Properties predicted by machine learning for known or invented materials (not calculations).

We ran ML-r2SCAN on a neutral oxygen vacancy (V_O) in Cs₂Hf₂O₅ in C2/m, monoclinic (O-rich) and found that its energy of formation is 6.20 eV. When the (001) surface of PdZrTe3 in P21/m is calculated with ML-r2SCAN, the γ_surf is 0.09 J/m^2. When Ge₁₄Te₈₆ glass (at.%) is calculated with an ML model of a learned potential, the density ρ is 5.52 g/cc. We ran ML-r2SCAN+rVV10 with HSE06 band edges on indium arsenide (111)A [F-43m] with a boron nitride (0001) [P6₃/mmc] overlayer, fit 2 and found that its valence band offset Ev(BN) − Ev(InAs) is -2.45 eV. When PtAl(100) [P2₁3]/lead titanate (100) [P4mm] is calculated with ML-r2SCAN+rVV10 with HSE06 band edges (remark: this method failed a lab check), the electron Schottky barrier is 0.40 eV. We ran ML-r2SCAN on Ga₅₁Sb₂₀P₁₀Te₁₉ glass (at.%) (remark: a learned potential made the glass) and found that its low-frequency dielectric constant is 22.1. When BaMg₂Br₆ in P4/mbm, tetragonal is calculated with ML-HSE06+D3, the predicted energy gap is 4.95 eV. We ran ML-r2SCAN+rVV10 on HfO₂–Y₂O₃–Al₂O₃–La₂O₃ glass (76.5 mol% HfO₂, 14.2 mol% Y₂O₃, 4.9 mol% Al₂O₃, 4.3 mol% La₂O₃) (remark: a learned potential made the glass) and found that its tensile modulus is 133 GPa. We ran ML-r2SCAN on W₁₅MoC₁₆ in R-3m, rhombohedral and found that its formation energy is -0.10 eV/atom. We ran ML-r2SCAN+rVV10 with HSE06 band edges on Nb₂Se₃(10-1) [P2₁/m]/calcium zirconate (010) [Pnma] (remark: this method failed a lab check) and found that its electron Schottky barrier is 2.82 eV. When CsTlHg₂Se₄ (1 0 0) in I222, orthorhombic is calculated with ML-r2SCAN+rVV10, the ionization potential is 5.87 eV. When SiO₂–TiO₂ glass (76 mol% SiO₂, 24 mol% TiO₂) is calculated with ML-r2SCAN+rVV10 (remark: a learned potential made the glass), the density ρ is 2.45 g/cc. When Sc₃Bi₇Sb₂Te₆O₁₂ in P2₁/c, monoclinic is calculated with ML-HSE06+SOC, the conduction-band effective mass is 0.274 m₀. We ran ML-r2SCAN+rVV10 on Nb₂O₅–MgO glass (73.9 mol% Nb₂O₅, 26.1 mol% MgO) (remark: a learned potential made the glass) and found that its E_form is -2.87 eV/atom. We ran ML-r2SCAN on CaPd₂YSe in P4/nmm, tetragonal and found that its B0 is 75 GPa. When a niobium carbide (100) [Fm-3m]/Ta₂Se₃(10-1) [P2₁/m] stack is calculated with ML-r2SCAN+rVV10 (remark: this method failed a lab check), the work of separation per unit area is 0.77 J/m^2. We ran ML-r2SCAN on KCsSeF₆ in P312, trigonal and found that its conduction-band effective mass is 2.67 m₀. We ran ML-r2SCAN+rVV10 on single-layer bismuth selenide on a ruthenium(10-10) electrode and found that its unrelaxed interfacial cleavage energy is 4.36 J/m^2. When amorphous SiO2/HfO2 with an oxide layer of 75% Po and 25% Ta is calculated with ML-r2SCAN (remark: a learned potential made the glass; this method failed a lab check; the HfO2 is largely crystalline), the threshold voltage shift is -0.865 V. We ran ML-r2SCAN on magnesium tin nitride (10-14) in R-3m, rhombohedral and found that its ionization potential is 4.69 eV. When an amorphous SiO₂/HfO₂ stack with an oxide layer whose cations are 50% barium and 50% tin is calculated with ML-r2SCAN (remark: a learned potential made the glass; this method failed a lab check; the HfO2 is largely crystalline), the threshold voltage shift is -0.796 V. We ran ML-r2SCAN+rVV10 on LiAgIn₂Se₄ in P2/m, monoclinic and found that its modulus of rigidity (G) is 27.5 GPa. We ran ML-r2SCAN+rVV10 on bismuth trisulfide in P2/c, monoclinic and found that its directionally averaged lattice thermal conductivity κl at 300 K for a monoisotopic composition (Peierls–Boltzmann equation, r2SCAN) is 1.22 W/(m K). We ran ML-r2SCAN+rVV10 with HSE06 band edges on trititanium aluminide (0001) [P6₃/mmc]/scandium oxysulfide (0001) [P6₃/mmc] (remark: this method failed a lab check) and found that its electron Schottky barrier is 0.51 eV. We ran ML-r2SCAN+rVV10 on a VTc(100) [Pm-3m]/calcium peroxide (001) [I4/mmm] stack (remark: this method failed a lab check) and found that its work of separation per unit area is 6.96 J/m^2. When magnesium sulfide/GaAsP (12.5% P), strained to GaAs₀.₃₇₅P₀.₆₂₅ (001) is calculated with ML-HSE06+SOC (remark: this method failed a lab check), the conduction band offset Ec(GaAs₀.₈₇₅P₀.₁₂₅) − Ec(MgS) is -0.27 eV. We ran ML-r2SCAN+rVV10 with HSE06 band edges on PrMg(110) [Pm-3m]/boron nitride (110) [F-43m] (remark: this method failed a lab check; 4f levels left out) and found that its electron Schottky barrier is 2.65 eV. When VPd3 on Ge(110) is calculated with ML-r2SCAN, the interfacial energy γ is -0.13 J/m^2. We ran ML-HSE06 on Sr6Ag2Sb2As2Se7 in P21/m and found that its predicted energy gap is 0.80 eV. When TiO₂–Nb₂O₅–Ta₂O₅ glass (82.4 mol% TiO₂, 15.3 mol% Nb₂O₅, 2.4 mol% Ta₂O₅) is calculated with ML-r2SCAN with HSE06's shift (remark: a learned potential made the glass; this method failed a lab check), the predicted Eg (Tauc) is 4.05 eV. We ran ML-DD-RSH-CAM with spin-orbit coupling on MgBe₂Si₃N₆ in P4/m, tetragonal and found that its predicted energy gap is 5.93 eV. We ran ML-r2SCAN+rVV10 with HSE06 band edges on a thallium(0001) coating on copper aluminum oxide (01−12) (delafossite structure) and found that its electron Schottky barrier is 1.22 eV.